## InP(001) with a NbSn2 overlayer
ML-r2SCAN results
interface energy: 0.75 J/m^2